ML-r²SCAN gives BiCd₃ScCaAs₆ (10-11) (space group P6₃mc, #186) a surface energy of 0.56 J/m².